# A fitted model's guesses for known or invented materials (not calculations)

Within ML-r2SCAN+rVV10, Ba(PF6)2 [P1] is found to have a band gap pressure coefficient of 103 meV/GPa.